Q: What does ML-r²SCAN give for La$_2$AlRhO$_6$ (P2$_1$/c, monoclinic)?
A: The mean electron mass is 1.2 electron masses.

Task: estimate the ML-r2SCAN, without spin-orbit coupling, over all directions result for Ca$_4$SbAsO$_9$ (Ama2, orthorhombic).
Answer: mean electron mass 0.6 electron masses

Task: estimate the ML-r2SCAN+rVV10 result for H$_{15}$C$_{11}$S$_3$N$_7$O$_2$ (C2/m, monoclinic).
Answer: mean electron mass 4 electron masses

Q: What does ML-r2SCAN+rVV10 give for Sr12Al6Te10Au6Se9S3 (C2)?
A: The mean electron mass is 0.5 electron masses.

Q: What does ML-r2SCAN+rVV10 give for ScNbSi$_6$Se$_6$S$_{10}$ (P-1, triclinic)?
A: The mean electron mass is 4 electron masses.

Task: estimate the ML-r²SCAN result for Rb$_4$Ta$_6$Tl$_2$Se$_{12}$O$_{45}$ (Cmm2, orthorhombic).
Answer: mean electron mass 1.9 electron masses

Q: What does ML-r2SCAN+U give for NiV$_3$(RbO$_4$)$_4$ (Pm, monoclinic)?
A: The mean electron mass is 19 electron masses.

Q: What does ML-r²SCAN give for Tb2MgAg4Se6 (Pbcm)?
A: The mean electron mass is 0.3 electron masses.

Q: What does ML-r²SCAN give for Cs$_3$Rb$_3$Sr$_4$Pu$_2$O$_{12}$ (I4/mmm, tetragonal)?
A: The mean electron mass is 18 electron masses.

Q: What does ML-r²SCAN give for CaRu(TaO$_4$)$_2$ (C2/m, monoclinic)?
A: The mean electron mass is 5 electron masses.

Q: What does ML-r2SCAN+rVV10 give for C$_{11}$F$_{13}$BrN$_2$O$_2$Se$_2$ (P-1, triclinic)?
A: The mean electron mass is 6 electron masses.

Q: What does ML-r²SCAN give for KRb7Sn8S20 (C2/c)?
A: The mean electron mass is 0.5 electron masses.

Q: What does ML-r2SCAN+U give for Sc3Fe3Ag2Pt4O18 (Pban)?
A: The mean electron mass is 5 electron masses.

Q: What does ML-r²SCAN give for CuSc$_7$O$_{12}$ (R-3, rhombohedral)?
A: The mean electron mass is 18 electron masses.

Q: What does ML-r2SCAN+rVV10 give for C$_{10}$H$_8$O$_8$Zn (C2/c, monoclinic)?
A: The mean electron mass is 4 electron masses.

Q: What does ML-r²SCAN give for MgAl$_2$GeN$_4$ (Cmc2$_1$, orthorhombic)?
A: The mean electron mass is 0.3 electron masses.

Task: estimate the ML-r²SCAN result for K$_2$BaSb$_2$O$_7$ (P-3, trigonal).
Answer: mean electron mass 0.5 electron masses

Task: estimate the ML-r2SCAN+rVV10 result for RbMg(NH)(NH$_2$) (P2/c, monoclinic).
Answer: mean electron mass 0.4 electron masses

Q: What does ML-r²SCAN give for AgBrF5 (P-1)?
A: The mean electron mass is 2.2 electron masses.

Task: estimate the ML-r2SCAN+rVV10 result for LiTiO(AsO$_4$) (lithium titanyl arsenate) (P2$_1$/c, monoclinic).
Answer: mean electron mass 4 electron masses

Q: What does ML-r²SCAN give for La2US6 (Immm)?
A: The mean electron mass is 6 electron masses.

Task: estimate the ML-r2SCAN+U result for Co$_5$O$_4$(AsO$_4$) (F-43m, cubic).
Answer: mean electron mass 1.3 electron masses

Task: estimate the ML-r²SCAN result for SrAu$_2$O$_2$ (I4$_1$/amd, tetragonal).
Answer: mean electron mass 0.5 electron masses

Task: estimate the ML-r2SCAN+rVV10 result for Ba$_2$MgAs$_2$ (Ibam, orthorhombic).
Answer: mean electron mass 0.5 electron masses